Estimates, from a fitted model

compound | ML-estimated work function [eV]
C0.25O0.75 = 5.86
Al9Ga2Sb11 = 4.88
Mo0.8Pt0.2O2 = 5.07
trigonal WSr2 (space group P-3m1) = 2.73
CsCa0.98Tm0.02Cl0.3Br2.7 = 3.87
BaBi2O4 = 4.35
NbFe2Si2 = 4.56
cubic Rb2SI6 (space group Fm-3m) = 4.95
AgTe2 = 5.00
Ge2Ni3 = 4.85
CaIr6 = 4.11
Li2ZnSi0.9Au0.1 = 2.80
Mg0.4Cd0.6Se = 4.82
TlBi0.8Sb0.2Te2 = 4.76
ZrC0.546O0.364 = 3.22
EuCu = 2.87